* P63/mmc TlInS2(0001) on Cmce KO(110): ML-r2SCAN+rVV10 with HSE06 band edges barrier height for holes going from TlInS2 to KO 0.7 eV
* film of SrH2(011) on Lu2O3(110): ML-r2SCAN+rVV10 with HSE06 band edges barrier height for holes going from SrH2 to Lu2O3 1.0 eV
* film of Ag3PO4(110) on BaZrO3(110): ML-r2SCAN+rVV10 with HSE06 band edges barrier height for holes going from Ag3PO4 to BaZrO3 0.1 eV
* film of Cu2O(111) on AlAs(110): ML-r2SCAN+rVV10 with HSE06 band edges barrier height for holes going from Cu2O to AlAs -0.1 eV
* Fdd2 Au2O3(110) on F-43m SiGe(110): ML-r2SCAN+rVV10 with HSE06 band edges barrier height for holes going from Au2O3 to SiGe -1.3 eV
* film of AlN(10-10) on c-BN(100), lattice match 2: ML-r2SCAN+rVV10 with HSE06 band edges barrier height for holes going from AlN to BN -0.8 eV
* film of Mg3P2O8(011) on Si(110), lattice match 2: ML-r2SCAN+rVV10 with HSE06 band edges barrier height for holes going from Mg3P2O8 to Si -4.1 eV
* film of LiBr(100) on CaNb2O4(010): ML-r2SCAN+rVV10 with HSE06 band edges barrier height for holes going from LiBr to CaNb2O4 -5.1 eV
* film of MgSiN2(010) on La2Hf2O7(110): ML-r2SCAN+rVV10 with HSE06 band edges barrier height for holes going from MgSiN2 to La2Hf2O7 1.1 eV
* film of RbBr(100) on ZnTe(110): ML-r2SCAN+rVV10 with HSE06 band edges barrier height for holes going from RbBr to ZnTe -2.0 eV
* film of hexagonal CdS(10-10) on InGaP2(100) [zincblende (110)]: ML-r2SCAN+rVV10 with HSE06 band edges barrier height for holes going from CdS to InGaP2 -0.9 eV
* film of SrMg2Sb2(0001) on Ge(110), lattice match 3: ML-r2SCAN+rVV10 with HSE06 band edges barrier height for holes going from SrMg2Sb2 to Ge -0.5 eV
* film of NaCl(110) on MgTe(11-20): ML-r2SCAN+rVV10 with HSE06 band edges barrier height for holes going from NaCl to MgTe -3.2 eV
* Fm-3m SrTe(100) on Fd-3m C(111): ML-r2SCAN+rVV10 with HSE06 band edges barrier height for holes going from SrTe to C 0.3 eV
* F-43m ThNiSn(110) on F-43m CaS(110): ML-r2SCAN+rVV10 with HSE06 band edges barrier height for holes going from ThNiSn to CaS 3.1 eV
* film of CsF(100) on Ag2ZnSnS4(110): ML-r2SCAN+rVV10 with HSE06 band edges barrier height for holes going from CsF to Ag2ZnSnS4 -2.2 eV